Surrogate-model predictions

formula & symmetry & case & method & remark & result \\
\hline
3C-SiC & - & defect pair of Mn substituting for Si and P substituting for Si & surrogate HSE06 & - & binding energy (positive if they attract) (Mn_Si(+1) + P_Si(+1) → Mn_Si–P_Si(+2)) -0.4 eV \\
garnet Y$_{3}$Al$_{5}$O$_{12}$ & Ia$\bar{3}$d, cubic & S hopping between interstitial positions, -2 charge state & ML-predicted r2SCAN & - & migration barrier 1.21 eV \\
monoclinic HfO$_{2}$ & P2$_{1}$/c, monoclinic & defect pair of S substituting for O and C in an interstitial position & surrogate HSE06 & shallow levels aren't counted & transition level above valence band (+4/+2) 2.86 eV \\
beta-Ga$_{2}$O$_{3}$ & C2/m, monoclinic & defect pair of Mg substituting for Ga and Na in an interstitial position & estimated HSE06 & - & binding energy (positive if they attract) (Fermi level at mid-gap) 0.62 eV \\
sinoite (Si$_{2}$N$_{2}$O) & - & defect pair of Cl substituting for N and an O-on-N antisite & ML-HSE06 & - & binding energy (positive if they attract) (between neutral defects) 0.92 eV \\
zinc-blende GaAs & - & defect pair of Se substituting for As and Zr substituting for Ga & surrogate HSE06 & shallow levels aren't counted & transition level above valence band (+2/0) 1.1 eV \\
monoclinic ZrO2 & P21/c & Hf on Zr's site next to interstitial C & ML-HSE06 & - & binding energy (positive if they attract) (Fermi level at the conduction band's bottom) 0.07 eV \\
diamond-cubic Ge & Fd$\bar{3}$m, cubic & defect pair of substitutional Mn and substitutional S & ML-HSE06 & - & binding energy (positive if they attract) (Mn_Ge(0) + S_Ge(+1) → Mn_Ge–S_Ge(+1)) 1.28 eV \\
alpha-Al$_{2}$O$_{3}$ & R$\bar{3}$c, rhombohedral & defect pair of As substituting for Al and H in an interstitial position & ML-estimated HSE06 & - & binding energy (positive if they attract) (As_Al(-2) + H_i(-1) → As_Al–H_i(-3)) 0.28 eV \\
HfZrO$_{4}$ & Pc, monoclinic & defect pair of C substituting for O and In substituting for Hf, compositionally ordered alloy & ML-predicted HSE06 & shallow levels aren't counted & transition level below conduction band (+3/+1) 2.47 eV \\
HfSiO4 & I41/amd & La on Hf's site next to Y on Hf's site & ML-HSE06 & shallow levels aren't counted & transition level above valence band (+1/0) 0.1 eV \\
wurtzite GaN & P6$_{3}$mc, hexagonal & Ge hopping between interstitial positions, neutral & ML-HSE06 & - & migration barrier 1.25 eV \\
fluorite-type CaF$_{2}$ & Fm$\bar{3}$m, cubic & Ge hopping between interstitial positions, +4 charge state & surrogate r2SCAN & - & migration barrier 2.5 eV \\
2H-MoS$_{2}$ & P6$_{3}$/mmc, hexagonal & defect pair of Ba substituting for Mo and H in an interstitial position & ML-predicted HSE06 & - & binding energy (positive if they attract) (Ba_Mo(-1) + H_i(+1) → Ba_Mo–H_i(0)) 1.17 eV \\
wurtzite BeO & P6$_{3}$mc, hexagonal & Sb hopping between interstitial positions, +1 charge state & ML-HSE06 & - & migration barrier 1.41 eV \\
c-In$_{2}$O$_{3}$ & - & defect pair of S substituting for O and an In monovacancy & surrogate HSE06 & - & binding energy (positive if they attract) (S_O(0) + v_In(-1) → S_O–v_In(-1)) 3.19 eV \\
zircon-type ZrSiO$_{4}$ & I4$_{1}$/amd, tetragonal & Br hopping between interstitial positions, -1 charge state & ML-predicted r2SCAN & - & migration barrier 0.15 eV \\
wurtzite ZnO & P6$_{3}$mc, hexagonal & defect pair of Cl substituting for O and Na in an interstitial position & surrogate HSE06 & - & binding energy (positive if they attract) (Cl_O(+1) + Na_i(+1) → Cl_O–Na_i(+2)) -0.43 eV \\
zinc-blende SiGe & - & defect pair of Pt substituting for Si and H in an interstitial position, compositionally ordered alloy & ML-estimated HSE06 & - & binding energy (positive if they attract) (Pt_Si(-1) + H_i(-1) → Pt_Si–H_i(-2)) 0.45 eV \\
CuAu-I ordered InGaAs$_{2}$ & P$\bar{4}$m2, tetragonal & defect pair of an In monovacancy and O in an interstitial position, compositionally ordered alloy & ML-estimated HSE06 & - & binding energy (positive if they attract) (v_In(-1) + O_i(0) → v_In–O_i(-1)) 0.95 eV \\
wurtzite AlN & P6$_{3}$mc, hexagonal & Te hopping between interstitial positions, +2 charge state & ML-predicted HSE06 & - & migration barrier 1.66 eV \\
diamond cubic Si & Fd-3m & In on Si's site next to interstitial K & ML-HSE06 & - & binding energy (positive if they attract) (between neutral defects) 1.61 eV \\
A-La$_{2}$O$_{3}$ & - & defect pair of P substituting for La and Ti substituting for La & estimated HSE06 & shallow levels aren't counted & transition level above valence band (+1/0) 3.86 eV \\
zinc-blende GaSb & - & defect pair of Li substituting for Ga and Si substituting for Sb & surrogate HSE06 & - & binding energy (positive if they attract) (Li_Ga(-2) + Si_Sb(-1) → Li_Ga–Si_Sb(-3)) -0.62 eV \\